YPb₂/Si(001) interface, with Zr segregated at the interface by ML-r²SCAN with HSE06 band edges (remark: this method failed a lab check) → electron barrier 0.18 eV
tetragonal PdSb₃Sn₂ (#115) by ML-r2SCAN → plasma frequency 4.21 eV
Rb2FeVF6 (Fm-3m) by ML-r²SCAN+U → hole mass 22.8 m_e
rhombohedral C₁₈GeN₁₀Ta₂₇ (#166) by ML-r2SCAN → predicted band gap 0.00 eV